# Neural-network predictions for real and hypothetical materials

We ran ML-r2SCAN+U on Sr9MnFe4PbO19 in P6_4, hexagonal and found that its electron density of states mass is 4.2 m_e.

When Cs4NiP2Se8 in P-1, triclinic is calculated with ML-r2SCAN+rVV10, the electron density of states mass is 4.8 m_e.

When barium zinc tin selenide (BaZnSnSe4) in P2_1/m, monoclinic is calculated with ML-r2SCAN+rVV10, the electron density of states mass is 0.51 m_e.

We ran ML-r2SCAN+rVV10 on Ge7H3AgN2O6 in P2_1/c, monoclinic and found that its electron density of states mass is 1.91 m_e.